1. amorphous 41.4Al2O3-31Ta2O5-27.6SiO2 (mol%): ML-r²SCAN with HSE06's shift (remark: a learned potential made the glass; this method failed a lab check) refractive index at a wavelength of 633 nm 1.804
2. Ni24Ru15V (P3m1): ML-DFT-r2SCAN mean atomic volume 11.7 Å3/atom
3. MgRh2Ir3 (P4mm): ML-DFT-r2SCAN density ρ 15.7 g/cm³
4. AsGaTeZn (R3m): ML-DFT-r2SCAN elastic tensor component C33 122 GPa
5. AcH7Mg2 (P61): ML-r²SCAN shifted to the HSE06 gap refractive index n_c at 589 nm 2.20
6. GeLa8S3Se4 (R-3m): ML-r²SCAN+rVV10 interband imaginary permittivity ε″ at 0.5 eV 45.2
7. CoF8N2 (I212121): ML-r²SCAN+U+rVV10 and HSE06 highest polar LO phonon frequency 1859 cm⁻¹
8. Co3Ni (P63/mmc): ML-DFT-r2SCAN relative change in magnetic moment per unit volumetric strain, (dM/M)/(dV/V) 0.51
9. CCo2La2Mn2 (C2/m): ML-DFT-r2SCAN lateral contraction ratio ν 0.318
10. CoNiTiZn (F-43m): ML-DFT-r2SCAN E_coh 4.26 eV atom⁻¹
11. Ho2TiZn7Si4Ag4 (Cmcm): ML-DFT-r2SCAN reflectivity for light of wavelength 633 nm 55.2 %
12. Co2Ru6V3Zn (P-3m1): ML-DFT-r2SCAN reflectivity for light of wavelength 550 nm 66.7 %
13. Ge6N4O9Sr3 (P3): ML-DFT-r2SCAN energy harvesting figure of merit in the optimum orientation 1.39 GPa
14. Ca6NaBi2 (P-62m): ML-DFT-r2SCAN interband imaginary permittivity ε″ at 2 eV 9.2
15. Ga2LaMg5 (I4/mmm): ML-r²SCAN+rVV10 hyperbolic bandwidth 0.000 eV
16. Ba2ZnZrSe5 (Cmc21), (110) surface, from the bulk band edges: ML-DFT-HSE06 electron affinity 4.01 eV